| Formula | Symmetry | System | Theory | Diffusion barrier [eV] |
|---|---|---|---|---|
| RbBaTiTaO6 | P3m1, trigonal | Ba diffusion via vacancies, ion charge: 1, path: the easiest | ML-HSE06 on a learned potential's paths | 4.26 |